ML estimates for possibly hypothetical materials (not simulated directly):

According to ML-r2SCAN with spin–orbit coupling, LiSrN (Pnma) has a conduction spin splitting of 0.0 meV. At the ML-DFT (r2SCAN) level, NiPtRhTa (I$\bar{4}$m2, #119) shows a lead of parallel spins over the best other order of 3 meV per magnetic atom.